Machine-learning estimates, not calculations

Crystal  Functional  Remark  Result
Sc(0001) on NaF(001) (rock salt structure)  estimated r²SCAN+rVV10  this method failed a lab check: a work of adhesion's change between two substrates  interfacial cleavage energy 0.55 J m⁻²
Pnma Ni2Si(100) on Pnma PdSi(011)  estimated r²SCAN+rVV10  -  work of separation (WoS) 3.2 J m⁻²
I4/mmm Ca2ZnN2(001) on P42/mmc PtS(110)  estimated r²SCAN+rVV10  -  work of separation (WoS) 1.27 J m⁻²
RbTbSe2 (0001) on InP (111)A  estimated r²SCAN+rVV10  -  work of separation (WoS) 0.33 J m⁻²
TaN (11-20) [P-62m] on Sb2Te (0001)  estimated r²SCAN+rVV10  -  work of separation (WoS) 0.43 J m⁻²
AuSn4 (110) on SrMg2Sb2 (10-11)  estimated r²SCAN+rVV10  this method failed a lab check: work of separation  work of separation (WoS) 0.7 J m⁻²
TiAl (001) on V (110)  estimated r²SCAN+rVV10  -  work of separation (WoS) 4.68 J m⁻²
Fe (110)–C54-type TiSi2 (111) interface  estimated r²SCAN+rVV10  this method has passed no lab check, and failed one on pairs that react  interfacial cleavage energy 4.06 J m⁻²
Pt (110) on Ru2B3 (10-10)  estimated r²SCAN+rVV10  -  work of separation (WoS) 4.49 J m⁻²
Au (111)–Nb2O5 (110) interface  estimated r²SCAN+rVV10  this method failed a lab check: a work of adhesion's change between two substrates  interfacial cleavage energy 0.68 J m⁻²
IrSi (101) on CuInS2 (101)  estimated r²SCAN+rVV10  this method failed a lab check: work of separation  work of separation (WoS) 1.12 J m⁻²
Th3N4 (0001) on Ca3VN3 (010)  estimated r²SCAN+rVV10  -  work of separation (WoS) 1.13 J m⁻²
P4/mmm CoPt(100) on Pm-3m KMgF3(100)  estimated r²SCAN+rVV10  this method failed a lab check: work of separation  work of separation (WoS) 0.87 J m⁻²
AgBr (110) on ZnAl2S4 (110)  estimated r²SCAN+rVV10  -  work of separation (WoS) 0.68 J m⁻²
TaIr3 (100) on ZnSnAs2 (100)  estimated r²SCAN+rVV10  this method failed a lab check: work of separation  work of separation (WoS) 3.3 J m⁻²
NbSe3 (10-1) on Ir4Si5 (001)  estimated r²SCAN+rVV10  -  work of separation (WoS) 0.91 J m⁻²